Properties predicted by machine learning (not simulated directly):

formula & theory & remark & electron tunneling barrier [eV] \\
\hline
amorphous Ta0.7Si0.3O1.43N0.61 on 4H-SiC & ML-r²SCAN with hybrid band edges & a learned potential made the glass; this method failed a lab check & 0.13 \\
a-TaO1.82N0.45 in contact with InGaAs2 & ML-r²SCAN with hybrid band edges, after melting in r²SCAN & this method failed a lab check & 1.67 \\
a-Fe0.8Hf0.2O1.6 in contact with 1L WS2 & ML-r²SCAN with hybrid band edges & a learned potential made the glass; this method failed a lab check & 0.75 \\
a-Y0.9Si0.1S1.13N0.28 in contact with GaN & ML-r²SCAN with hybrid band edges & a learned potential made the glass; this method failed a lab check & 1.01 \\